Learned estimates of DFT results for materials that may not exist (not simulated directly).

ML-r²SCAN run on Al4Mn3Be6 (R-3m) finished: DOS at E_F = 0.283 per eV per atom
ML-r2SCAN + SOC run on NbO6RbTe (P-31c, No. 163) finished: valence-band spin-splitting strength α_v = 0.0000 eV Å
ML-r2SCAN+rVV10 run on AgS2Se5Sn2Y4 (Im-3m, No. 229) finished: theoretical density = 5.47 g cm⁻³
ML-r²SCAN run on Au3Ca5Ga4PtSr6 (P2_1/c, No. 14) finished: imaginary part of the interband dielectric function at 2 eV = 12.5